Surrogate-model predictions

We ran ML-r²SCAN+rVV10 on Ni2Si(001) [Pnma] on a Tc(10-11) [P63/mmc] substrate and found that its work of separation (WoS) is 5 J/m2.